Machine-learning estimates, not calculations

## polar orthorhombic HfO2 (space group Pca21), one As atom in place of a host O atom and substitutional Si on the Hf site on neighbouring sites
ML-HSE06 results
remark: shallow levels aren't counted
(+3/+1) level measured from the valence band maximum: 2.43 eV